# A fitted model's guesses for real and hypothetical materials (not first-principles results)

| Formula | Symmetry | Case | Method | Remark | Result |
|---|---|---|---|---|---|
| Mo(110)/YVO4(110) (zircon structure) | - | - | ML-r2SCAN+rVV10 with HSE06 band edges | - | Schottky barrier Φ_n 0.36 eV |
| Ba2SrGe2Si2Se(110) surface | Ima2 | from the bulk band edges | ML-r²SCAN | - | ionization potential 3.56 eV |
| orthorhombic SrSnO3(010)/cubic BaTe(100) heterojunction | - | - | ML-r2SCAN+rVV10 with HSE06 band edges | - | VBO (SrSnO3 − BaTe) -2.66 eV |
| Sr5In2Ge | I4/mcm | - | ML-r²SCAN | - | bare plasma frequency ω_pl 1.81 eV |
| amorphous Al49Si28Sr23 oxide | - | - | an ML model of a learned potential | - | mass density (ρ) 3.09 g/cm3 |
| SrMgSn2Se4 | P-42_1m | - | ML-HSE | - | estimated VBM–CBM gap 0.76 eV |
| Cs2La2Zr3O10(100) surface | C2/c | - | ML-r2SCAN+U+rVV10 | - | ionization potential 3.43 eV |
| Sc6AsP2S3 | C2/m | - | ML-r²SCAN | - | bare plasma frequency ω_pl 4.34 eV |
| Zr5Si3/GaN(10-10) interface | - | - | ML-r2SCAN with HSE06 band edges | this method failed a lab check | Schottky barrier Φ_n 0.80 eV |
| FeZn3 | Pm-3m | (110) surface | ML-r²SCAN | - | WF 4.34 eV |
| MgNiGe2O6 | C2/c | - | ML-HSE | - | estimated VBM–CBM gap 4.06 eV |
| RbTlAu2Cl10 | P-421c | - | ML-r2SCAN and HSE06 | - | ε(0) 6.24 |